1. tetragonal NdPt$_8$ [I4/mmm, No. 139]: ML-DFT (r2SCAN) bulk elastic modulus 219 GPa
2. amorphous TiO$_2$-GeO$_2$-Ta$_2$O$_5$-Nb$_2$O$_5$ (42 mol% GeO$_2$, 10.8 mol% Ta$_2$O$_5$ and 2.8 mol% Nb$_2$O$_5$, balance TiO$_2$): ML-r2SCAN+rVV10 (remark: a learned potential made the glass) energy of formation -2.63 eV/atom
3. monoclinic Sr$_3$PbIrO$_6$ [Pc, No. 7], (011) surface, from the bulk band edges: ML-hybrid DFT (HSE06) VBM depth below vacuum 3.54 eV
4. cubic Co$_{10}$B$_6$Pt$_3$S$_{10}$ [Fm-3m, No. 225], (110) surface: ML-DFT (r2SCAN) surface energy per unit area 1.19 J m⁻²